Output of a DFT surrogate for real and hypothetical materials (not first-principles results).

According to ML-DFT-r2SCAN, the (110) surface of TiPdPb (Fmm2) has a work function φ of 4.11 eV.
According to ML-r2SCAN+rVV10, AgGe₃Te₄ (No. 6) has a predicted energy gap of 0.00 eV.
At the ML-DFT-r2SCAN level, TiV₂ZnCuSnO₁₁ (No. 5) shows a B0 of 108 GPa.
According to ML-r2SCAN+rVV10, Dy₃AlO₆ (No. 36) has a B0 of 163 GPa.
According to ML-r2SCAN with HSE06 band edges, the 6H-SiC (0001)–CaGe interface (remark: this method failed a lab check) has a Schottky barrier Φn of 0.62 eV.
At the ML-DFT-r2SCAN level, amorphous 58.1TiO₂–16.3Al₂O₃–25.6HfO₂ (mol%) (remark: a learned potential made the glass) shows a static relative permittivity of 20.1.
According to ML-DFT-r2SCAN, amorphous In89Fe11 oxide (remark: a learned potential made the glass) has a static relative permittivity of 16.2.
According to ML-r2SCAN+rVV10, amorphous 59.2SiO₂–28.2B₂O₃–12.7Al₂O₃ (mol%) (remark: a learned potential made the glass) has a mass density (ρ) of 2.13 g cm⁻³.
According to ML-r2SCAN+U, KFePtO₄ (No. 62) has a B0 of 130 GPa.
At the ML-DFT-r2SCAN level, LiCd₂Ge₂Sb₃P₆ (No. 5) shows a high-frequency dielectric constant ε∞ (r2SCAN) of 12.8.
According to ML-r2SCAN+rVV10, Al₈Ge₈S₇O₂₁ (No. 139) has an effective mass of electrons of 0.48 m0.
According to ML-DFT-r2SCAN, Al4Si3O12 (I-42d) has an E_form of -3.13 eV per atom.